Rough figures, taken from calculations and perturbed at random.

The Schottky barrier height for holes obtained with approximate r2SCAN with HSE06 band edges for Er3Si5 on Si(001), with segregated Sn (remark: this method failed its lab check; 4f levels left out) is 1.11 eV.
The approximate HSE06+SOC segregation energy relative to the bulk for the Al-for-Si substitution in layer 1 of a-Ti0.62Si0.38/Si interface sample 2 (site 2, NN: 3 Ti + 4 Si) is -2.00 eV.
Here the max. E_TS over solute jumps for N-vacancy-assisted migration of N-site S in β-silicon nitride (2+ charge state) is given by approximate r2SCAN meta-GGA as 5.6 eV.
For reference, the approximate r2SCAN (VASP, relaxed) segregation energy relative to the bulk for the gallium interstitial at site 3, surrounded by 2 Ge and 2 Si atoms, in an amorphous Ti0.50(Si,Ge)0.50 contact layer on Si0.5Ge0.5 (sample 11) is -0.22 eV.
For the electron Schottky barrier shift Δφ_Bn for B for Si in plane 5 (site 4, with 4 Si as neighbours) at a contact of amorphous Ti0.50Si0.50 on Si, sample 1, the approximate HSE06+SOC value is 0.99 eV.
If approximate dielectric-dependent hybrid+SOC is used for the Ba0.5Sr0.5Hf0.25Sn0.75O3/potassium tantalate heterojunction (substrate: KTaO3(001)) (remark: this method failed a lab check: barrier for electrons), the resulting CBO (KTaO3 relative to Ba0.5Sr0.5Hf0.25Sn0.75O3) is about -1.26 eV.
The predicted (0 0 1) in-plane migration barrier for migration of the Mn interstitial in hexagonal boron nitride (2+ charge state, unpaired electrons: 5), using approximate r2SCAN meta-GGA, is 0.34 eV.
Modelling iron sitting on aluminum or indium sites where the In0.5Al0.5As layer meets the underlying InP(001) (incorporated dose: 1.43x10^14 at/cm2) with approximate HSE06 hybrid DFT, one finds that the E_rel (In site, InP interior, main interface site = 0) is 0.04 eV.
Modelling Bi on amorphous HfO2 (remark: a learned potential made the glass; doubtful) with approximate r2SCAN with HSE06 band edges, one finds that the Schottky barrier height for holes is about 3.00 eV.
What does approximate HSE06 hybrid DFT give for the barrier to migration in the [0 1 0] direction of La migration by the vacancy mechanism in Al2O3 (C2/m, θ-phase, on Al's site, paired with a vacancy of Al, charge -3) (remark: The r2SCAN search in the smaller supercell gave a path whose top lies 0.3 eV above this path's highest saddle in that same cell)? about 3.00 eV.
[approximate r2SCAN meta-GGA] The vacancy formation energy for Ti-vacancy-assisted migration of Ti-site Nb in hcp titanium is 2.30 eV.
For a system consisting of In0.125Al0.875As0.6875Sb0.3125/Al0.1875Ga0.8125As0.5625Sb0.4375 on InP(001), the approximate HSE06+SOC CBO (Al0.1875Ga0.8125As0.5625Sb0.4375 relative to In0.125Al0.875As0.6875Sb0.3125) is -0.28 eV.
Method: approximate r2SCAN+rVV10 with HSE06 band edges; property: CBO (InSe relative to Li2S); structure: the indium monoselenide (0001) (R3m)/lithium sulfide (111) (Fm-3m) heterojunction; value: about -3.84 eV.
What does approximate HSE06 hybrid DFT give for the (-/2-) level's depth below the conduction band minimum of the N-Li pair (NO–LiMg) in magnesia? 3.55 eV.
The energy per unit area to separate the interface into unrelaxed slabs that approximate r2SCAN+rVV10 assigns to 1L tin selenide in contact with zinc(10-10) is about 0.98 J/m2.
Here the migration barrier for 3D diffusion for migration of the Br interstitial in tetragonal STO (1+ charge state) (remark: The lowest form's or the saddle's largest moves, in the smaller cell and then in HSE06, add up to over 0.8 Å, so HSE06's value is less sure) is given by approximate r2SCAN meta-GGA as about 1.22 eV.
For reference, the approximate r2SCAN+rVV10 with HSE06 band edges Schottky barrier height for electrons for indium(101) bonded to orthorhombic perovskite-type lanthanum scandate (010) is 2.75 eV.
The barrier to migration in the [1 0 0] direction that approximate r2SCAN meta-GGA assigns to migration of the Be interstitial in ordered ferroelectric HZO (2+ charge state) is 0.3 eV.
